Estimates, from a fitted model

For each compound: ML-estimated elastic constant C11 [GPa]; ML-estimated volume per atom [Å³]; ML-estimated heat of formation [eV/atom]
Ni2DyGa (Fm-3m): 170, 15.88, -0.55
K2LiBiBr6: 29, 32.7, -1.42
Mn3Al2(GeO4)3: 290, 10.37, -2.44
ordered Al0.25In0.75As: 90, 26.4, -0.37
Ga2Zn: 100, 17.78, -0.06
CaTi(BO3)2: 290, 10.36, -3.06
TlVSb2O7: 160, 14.89, -1.76
NaFe3F9: 100, 12.56, -2.61
Ba2TaBr2F7: 55, 19.08, -3.49
Ti0.95Ta0.05C0.91: 513, 10.67, -0.98
NbMg3Au6Cl4F25: 45, 16.18, -1.85
Mn2.43Fe0.47Ca0.12Al1.98Ge2.25Si0.75O12: 280, 10.40, -2.53
Cs3GaI6: 17, 48.0, -1.35
DyP7O19: 100, 12.98, -2.57
Ho2Ti1.84Zr0.16O7: 340, 11.79, -3.66
CsAsWO6: 130, 16.16, -2.00